YAl3N4 (P6_3mc), substitutional carbon impurity at the nitrogen site (C_N), in the growth regime where the defect forms most readily | ML-r2SCAN with HSE06 band edges (remark: further charges may be stable) | defect formation energy with EF halfway between the VBM and CBM 0.89 eV
RhPd(010) surface (Cmcm) | ML-RPBE | ΔE_O (RPBE) 1.01 eV